Properties predicted by machine learning for real and hypothetical materials.

## triclinic Cs3Na2LiMg3Te6 [P1]
ML-r2SCAN+rVV10 results
shear modulus: 9.2 GPa